Machine-learning estimates, not calculations

| compound | theory | remark | W_sep [J m⁻²] |
|---|---|---|---|
| C2/c Ta6S(001) on Cmcm CaPtO3(110) | surrogate r²SCAN+rVV10 | this method failed a lab check: work of separation | 5.78 |